* In0.3125Al0.1875Ga0.5N/Ga0.9375Al0.0625N heterostructure (substrate: AlN(0001)): ML-HSE06+SOC (remark: this method failed a lab check) band offset CBM(Al0.0625Ga0.9375N) − CBM(In0.3125Al0.1875Ga0.5N) 0.77 eV
* InP0.25As0.75/InP heterostructure (substrate: InAs0.625P0.375(001)): ML-HSE06+SOC (remark: this method failed a lab check) band offset CBM(InP) − CBM(InAs0.75P0.25) 0.35 eV
* Zn0.375Mg0.625S0.5Te0.5/In0.5625Al0.4375As on InP(110): ML-HSE06+SOC (remark: this method failed a lab check) band offset CBM(In0.5625Al0.4375As) − CBM(Zn0.375Mg0.625S0.5Te0.5) -0.58 eV
* Ge0.34375Si0.65625/Si0.25Ge0.6875Sn0.0625 heterostructure (substrate: Si0.6875Ge0.3125(001)): ML-HSE06+SOC (remark: this method failed a lab check) band offset CBM(Si0.25Ge0.6875Sn0.0625) − CBM(Si0.65625Ge0.34375) 0.16 eV
* Ga0.75Al0.25As/MgS0.8125Se0.125Te0.0625 heterostructure (substrate: InP(001)): ML-HSE06+SOC (remark: this method failed a lab check) band offset CBM(MgS0.8125Se0.125Te0.0625) − CBM(Al0.25Ga0.75As) 0.60 eV
* Zn0.6875Cd0.3125Se/Si0.9375Sn0.0625 on Zn0.0625Cd0.9375S(001): ML-HSE06+SOC (remark: this method failed a lab check) band offset CBM(Si0.9375Sn0.0625) − CBM(Zn0.6875Cd0.3125Se) -0.25 eV
* Zn0.875Mg0.125O/Zn0.75Mg0.25O heterostructure (substrate: GaN(10−10)): ML-HSE06+SOC (remark: this method failed a lab check) band offset CBM(Mg0.25Zn0.75O) − CBM(Mg0.125Zn0.875O) 0.16 eV
* In0.5625Ga0.4375As0.125P0.875/Ge0.9375Si0.0625 heterostructure (substrate: GaSb(110)): ML-HSE06+SOC (remark: this method failed a lab check) band offset CBM(Si0.0625Ge0.9375) − CBM(In0.5625Ga0.4375As0.125P0.875) -0.32 eV